Surrogate-model predictions for possibly hypothetical materials (not calculations).

| Crystal | Symmetry | System | Functional | Remark | Result |
|---|---|---|---|---|---|
| TlSnBr3 | Cmcm | - | ML-HSEsol | - | estimated energy gap 2.5 eV |
| NbIr3 in contact with O-terminated diamond (100) | - | - | ML-DFT-r2SCAN | - | energy per unit interface area -0.8 J m⁻² |
| Al10Ge2Ru9Au3 | Cmmm | - | ML-DFT-r2SCAN | - | bulk elastic modulus 195 GPa |
| amorphous Hf49Zr27Si24 oxide | - | - | ML-DFT-r2SCAN | a learned potential made the glass | total dielectric constant (electronic + ionic) 15 |
| C10H9Br4N3Pt | P21/m | - | ML-r²SCAN+rVV10 | - | me* 2.6 m0 |
| MoSi2 (110)–1L GaS interface | - | - | ML-r²SCAN+rVV10 with HSE06 band edges | this method failed a lab check | n-type Schottky barrier 0.5 eV |
| Ba2BiSbTe6 | R-3 | antisite bismuth on the barium sublattice (Bi_Ba) | ML-r²SCAN with HSE06 band edges | further charges may be stable | (+1/0) thermodynamic transition level above the valence band edge 0.6 eV |
| Ra2TiO4 | P21/c | (0 1 0)-oriented surface | ML-r²SCAN+rVV10 | - | γ_surf 0.8 J m⁻² |
| K15Ga7Al8O28(NH2)Cl3 | P1 | - | ML-DFT-HSE06 | - | estimated energy gap 4.5 eV |
| TaYRe2 | Fm-3m | (1 1 0)-oriented surface | ML-DFT-r2SCAN | - | workfunction 3.9 eV |
| Mo2(AsO4)(As2O7) | C2 | - | ML-r²SCAN+U | - | formation energy from the elements -1.6 eV atom⁻¹ |
| ordered Ga0.5Al0.5P | I-42d | (1 1 0)-oriented surface | ML-r²SCAN+rVV10 | - | ionization potential 5.8 eV |
| amorphous Ge24Ta62Sb14 | - | - | ML-r²SCAN with HSE06's shift | a learned potential made the glass; this method failed a lab check | estimated Tauc gap 2.5 eV |
| I-42d CuGaSe2(110) on P4/nmm BiOCl(001) | - | - | ML-r²SCAN+rVV10 | this method failed a lab check | W_sep 0.2 J m⁻² |
| SrMgZn3 | P42/mmc | - | ML-DFT-r2SCAN | - | plasma frequency 5.5 eV |
| ordered ZnTe0.2Se0.2S1.6Pb | P-1 | - | ML-DFT-r2SCAN | - | r2SCAN-BTE orientationally averaged lattice thermal conductivity at room temperature in the isotopically pure limit 0.9 W/(m K) |
| NdMg2SbO6 | R-3 | - | ML-DFT-r2SCAN | - | bulk elastic modulus 143 GPa |
| ordered BaTe0.2Se0.8 | P3m1 | (11-20)-oriented surface | ML-DFT-r2SCAN | - | ionization potential 4.3 eV |
| junction between Si1−xGex (x = 0.71875) and GaAs1−xPx (x = 0.375) grown on Si0.90625Ge0.09375(001) | - | - | ML-HSE06+SOC | this method failed a lab check | conduction band offset (GaAs0.625P0.375 relative to Si0.28125Ge0.71875) 0.2 eV |
| Pm-3m ScPt3(100) on P63cm GdInO3(10-10) | - | - | ML-r²SCAN+rVV10 with HSE06 band edges | this method failed a lab check; 4f levels left out | n-type Schottky barrier 0.4 eV |
| TlLuO2 | R-3m | (0001) surface | ML-DFT-r2SCAN | - | ionization potential 4.8 eV |
| LiF (001)–Cu (111) interface | - | - | ML-r²SCAN+rVV10 with HSE06 band edges | - | n-type Schottky barrier 6.4 eV |
| Cs (100) grown on LaCuOS (102) | - | - | ML-r²SCAN+rVV10 | this method failed a lab check | W_sep 0.5 J m⁻² |
| Mg2Cr2O5 | Pnma | neutral magnesium-site vacancy (V_Mg), Mg-rich limit | ML-r²SCAN+U | - | formation enthalpy 6.1 eV |